Rough figures, taken from calculations and perturbed at random

## bixbyite Y2O3, calcium on the yttrium site paired with a silicon atom occupying an yttrium site
approximate HSE06 results
binding energy with pair and constituents neutral: 4.84 eV

## wurtzite AlN, substitutional C on the N site paired with the Sc_Al substitutional defect at nearest-neighbour distance
approximate HSE06 results
remark: C_N–Sc_Al(+4) may not be converged; C_N(+4) may not be converged
complex binding energy for total charge +4: 0.59 eV

## wurtzite GaN, Si in place of one Ga atom paired with a N atom at an interstitial site
approximate HSE06 results
binding energy (positive if they attract) (between neutral defects): 1.96 eV

## rock-salt MgO, vacancy left by a missing O atom with Li occupying one Mg site as its nearest neighbour
approximate HSE06 results
binding energy (positive if they attract) (between neutral defects): 3.67 eV